Predictions of a model fitted to DFT for materials that may not exist

When LaThGa7Pd7 [Pbcm] is calculated with ML-r2SCAN, the Im ε_inter at ħω = 1.25 eV is 28.5. When In7Te [Cmmm] is calculated with ML-r2SCAN, the Im ε_inter at ħω = 1.25 eV is 53.2. When SrCa4Fe4Ag2 [I4mm] is calculated with ML-r2SCAN, the Im ε_inter at ħω = 1.25 eV is 23.0. When Sc2Ni12P7 [P-6] is calculated with ML-r2SCAN, the Im ε_inter at ħω = 1.25 eV is 28.2. When Ga4In2O [I4/mmm] is calculated with ML-r2SCAN, the Im ε_inter at ħω = 1.25 eV is 57.4. We ran ML-r2SCAN on Pd2Pt8Zn [C2/m] and found that its Im ε_inter at ħω = 1.25 eV is 53.8. We ran ML-r2SCAN+rVV10 on NdBiTe [P4/nmm] and found that its Im ε_inter at ħω = 1.25 eV is 7.2. When Ac5Si4 [Pnma] is calculated with ML-r2SCAN, the Im ε_inter at ħω = 1.25 eV is 18.8. When Cu4Sn3Sb [R3m] is calculated with ML-r2SCAN+rVV10, the Im ε_inter at ħω = 1.25 eV is 34.8. We ran ML-r2SCAN on SrCoGaNb [P4/nmm] and found that its Im ε_inter at ħω = 1.25 eV is 23.1. We ran ML-r2SCAN on YCrBC [P4/nmm] and found that its Im ε_inter at ħω = 1.25 eV is 24.5. We ran ML-r2SCAN on Rh8Pt [I4/mmm] and found that its Im ε_inter at ħω = 1.25 eV is 50.4. When Sr3Ni9GeC2 [P-3m1] is calculated with ML-r2SCAN, the Im ε_inter at ħω = 1.25 eV is 26.6. We ran ML-r2SCAN on Ru3Ga2Ge [Cmmm] and found that its Im ε_inter at ħω = 1.25 eV is 2.88. When ZrSc3Al4Si3Ir [Pmc21] is calculated with ML-r2SCAN, the Im ε_inter at ħω = 1.25 eV is 23.8. When Y2PdAu3Al4 [P-4m2] is calculated with ML-r2SCAN, the Im ε_inter at ħω = 1.25 eV is 20.2. We ran ML-r2SCAN on LaEuH5 [I41md] and found that its Im ε_inter at ħω = 1.25 eV is 3.27. We ran ML-r2SCAN on Ni8PtIn2 [Immm] and found that its Im ε_inter at ħω = 1.25 eV is 36.3. We ran ML-r2SCAN on Zr2Y5Si [P-3m1] and found that its Im ε_inter at ħω = 1.25 eV is 30.0. We ran ML-r2SCAN on SrSc3Zn2Rh2 [P-3m1] and found that its Im ε_inter at ħω = 1.25 eV is 20.1. We ran ML-r2SCAN on ZrIrRu [Immm] and found that its Im ε_inter at ħω = 1.25 eV is 44.1. We ran ML-r2SCAN on Hf2ZrAl9Si3 [R3m] and found that its Im ε_inter at ħω = 1.25 eV is 43.6. When Mn2Fe2Ir5Pt5Rh4 [C2/m] is calculated with ML-r2SCAN, the Im ε_inter at ħω = 1.25 eV is 65. We ran ML-r2SCAN on HfIrAl5 [P4/mmm] and found that its Im ε_inter at ħω = 1.25 eV is 19.4.